Compound & Method & Remark & Electron barrier height [eV] \\
\hline
a-Zr₀.₆Sn₀.₄O₂/3C-SiC gate stack & ML-r²SCAN with hybrid band edges & a learned potential made the glass; this method failed a lab check & 0.62 \\
a-Ta₀.₉Nb₀.₁O₂.₅/Si gate stack & ML-r²SCAN with hybrid band edges & a learned potential made the glass; this method failed a lab check & 0.52 \\
a-Lu₂S₃/Ga₂AsSb gate stack & ML-r²SCAN with hybrid band edges & a learned potential made the glass; this method failed a lab check & 1.67 \\
a-P₀.₆Al₀.₄O₁.₅/4H-SiC gate stack & ML-r²SCAN with hybrid band edges & a learned potential made the glass; this method failed a lab check & 3.14 \\
a-Zr₀.₉B₀.₁O₁.₁₉N₀.₅₁/GaN gate stack & ML-r²SCAN with hybrid band edges & a learned potential made the glass; this method failed a lab check & 0.75 \\
amorphous Be2Ga2O5 on SiGe & ML-r²SCAN with hybrid band edges & a learned potential made the glass; this method failed a lab check & 0.97 \\
a-Zr₀.₉Ga₀.₁O₁.₉₅/InGaP₂ gate stack & ML-r²SCAN with hybrid band edges & a learned potential made the glass; this method failed a lab check & 1.47 \\
a-Sc₀.₇Mg₀.₃O₁.₃₅/GaSb gate stack & ML-r²SCAN with hybrid band edges & a learned potential made the glass; this method failed a lab check & 2.31 \\
a-Hf₂Sc₂O₇/monolayer MoS₂ gate stack & ML-r²SCAN with hybrid band edges & a learned potential made the glass; this method failed a lab check & 2.59 \\
a-Sr₀.₉Hf₀.₁O₁.₁/Si gate stack & ML-r²SCAN with hybrid band edges & a learned potential made the glass; this method failed a lab check & 0.92 \\
a-Ti₀.₇Ge₀.₃O₂/GaN gate stack & ML-r²SCAN with hybrid band edges & a learned potential made the glass; this method failed a lab check & 1.05 \\
a-Zr₀.₇In₀.₃O₁.₁₃N₀.₄₈/GaN gate stack & ML-r²SCAN with hybrid band edges & a learned potential made the glass; this method failed a lab check & 0.08 \\
a-Ba₀.₉Zr₀.₁O₁.₁/InAlAs₂ gate stack & ML-r²SCAN with hybrid band edges & a learned potential made the glass; this method failed a lab check & 1.06 \\
amorphous Y0.6Si0.4O1.7 on monolayer MoS2 & ML-r²SCAN with hybrid band edges & a learned potential made the glass; this method failed a lab check & 3.17 \\
a-ScO₁.₀₉N₀.₂₇/monolayer WSe₂ gate stack & ML-r²SCAN with hybrid band edges & a learned potential made the glass; this method failed a lab check & 1.93 \\
amorphous Hf0.8Sn0.2O2 on GaN & ML-r²SCAN with hybrid band edges & a learned potential made the glass; this method failed a lab check & 0.92 \\